Output of a DFT surrogate for real and hypothetical materials (not first-principles results):

Y2Hf2SiBr2O8 (Cm) was studied in ML-DFT-r2SCAN, where its effective mass of electrons equals 1.3 m0.

CsK3Ag2P2 (C2/m) was studied in ML-r2SCAN+rVV10, where its effective mass of electrons equals 0.4 m0.

Within ML-r2SCAN+rVV10, tetragonal LiMg₄Zn₂AlO₈ (I4/mmm) is found to have an effective mass of electrons of 0.4 m0.

Al2AmCl8 (P2/c) was studied in ML-r2SCAN+rVV10, where its effective mass of electrons equals 0.5 m0.

monoclinic Sb₂P₃Te₉ (P2₁/c) was studied in ML-r2SCAN+rVV10, where its effective mass of electrons equals 0.7 m0.

GdBeCu2Si2SeS6 (P-1) was studied in ML-DFT-r2SCAN, where its effective mass of electrons equals 8 m0.

rhombohedral Nd₄Si₃S₁₂ (R3c) was studied in ML-DFT-r2SCAN, where its effective mass of electrons equals 2.7 m0.

rhombohedral W₂MoTe₂Se₄ (R3̄m) was studied in ML-r2SCAN+rVV10, where its effective mass of electrons equals 0.6 m0.

Within ML-r2SCAN+U+rVV10, trigonal KBeCrCl₆ (P3̄1c) is found to have an effective mass of electrons of 25 m0.

Within ML-r2SCAN+rVV10, C16H15BrN4O2 (P-1) is found to have an effective mass of electrons of 8 m0.

tetragonal Cu₂Cd₃Ge₄S₁₂ (I4̄) was studied in ML-r2SCAN, without spin-orbit coupling, over all directions, where its effective mass of electrons equals 0.25 m0.

trigonal RbTlMgCl₆ (P312) was studied in ML-r2SCAN+rVV10, where its effective mass of electrons equals 1.3 m0.

Within ML-r2SCAN+rVV10, triclinic K₃P₂YS₆ (P1̄) is found to have an effective mass of electrons of 1.4 m0.

monoclinic La₂AlRhO₆ (P2₁/m) was studied in ML-DFT-r2SCAN, where its effective mass of electrons equals 1.2 m0.

Within ML-DFT-r2SCAN, monoclinic IrInF₇ (P2₁/c) is found to have an effective mass of electrons of 25 m0.

Within ML-r2SCAN+rVV10, triclinic Ga₂₀H₄₂S₂ (P1̄) is found to have an effective mass of electrons of 1.1 m0.

Within ML-DFT-r2SCAN, triclinic Ge₁₆IF₃₁ (P1) is found to have an effective mass of electrons of 2.6 m0.

hexagonal gallium oxyhydroxide (P6₃mc) was studied in ML-r2SCAN+rVV10, where its effective mass of electrons equals 0.3 m0.

Within ML-r2SCAN+rVV10, SrTa2S6 (C2/m) is found to have an effective mass of electrons of 1.0 m0.

Within ML-r2SCAN+rVV10, N10H18O10Sr (P-1) is found to have an effective mass of electrons of 17 m0.

Within ML-DFT-r2SCAN, monoclinic Ca₂(CO₂)Cl₂ (C2/m) is found to have an effective mass of electrons of 1.6 m0.

Within ML-DFT-r2SCAN, tetragonal AgYSnO₄ (I4̄) is found to have an effective mass of electrons of 0.4 m0.

Within ML-r2SCAN+rVV10, monoclinic MgMnTe₄ (P2₁/c) is found to have an effective mass of electrons of 0.8 m0.

Within ML-r2SCAN+rVV10, trigonal Sn₂As₂O₅ (P3̄m1) is found to have an effective mass of electrons of 0.7 m0.